Formula & Method & Remark & n-SBH [eV] \\
\hline
interface between V3Sn and AlN(000-1) & ML-r2SCAN with HSE06 band edges & this method failed a lab check & 2.05 \\
interface between Hf2Au and 4H-SiC(000-1) & ML-r2SCAN with HSE06 band edges & this method failed a lab check & 1.06 \\
Zr6FeAl2 on β-Ga2O3(100) & ML-r2SCAN with HSE06 band edges & this method failed a lab check & 0.09 \\
CoGa3 on diamond(110) & ML-r2SCAN with HSE06 band edges & this method failed a lab check & 4.30 \\
Mo5Si3 on Ge(001) & ML-r2SCAN with HSE06 band edges & this method failed a lab check & 0.62 \\
La2Sn5 on diamond(111) & ML-r2SCAN with HSE06 band edges & this method failed a lab check & 4.07 \\
interface between Ti2Pd3 and AlN(000-1) & ML-r2SCAN with HSE06 band edges & this method failed a lab check & 2.35 \\
interface between IrGa and AlN(10-10) & ML-r2SCAN with HSE06 band edges & this method failed a lab check & 2.82 \\
interface between TaB2 and diamond(100) & ML-r2SCAN with HSE06 band edges & this method failed a lab check & 4.32 \\
interface between Pt2Sn3 and O-terminated diamond(100) & ML-r2SCAN with HSE06 band edges & this method failed a lab check & 3.13 \\
interface between Ti3Pt5 and β-Ga2O3(100) & ML-r2SCAN with HSE06 band edges & this method failed a lab check & 0.37 \\
LaSn3 on InAs(001) & ML-r2SCAN with HSE06 band edges & this method failed a lab check & -0.71 \\
interface between Nb3Rh and AlSb(110) & ML-r2SCAN with HSE06 band edges & this method failed a lab check & 0.88 \\
interface between RhGa and AlGaSb2(110) & ML-r2SCAN with HSE06 band edges & this method failed a lab check & 0.44 \\
interface between LaSi and 4H-SiC(0001) & ML-r2SCAN with HSE06 band edges & this method failed a lab check & 0.98 \\
interface between Zr3In and Si(110) & ML-r2SCAN with HSE06 band edges & this method failed a lab check & 0.30 \\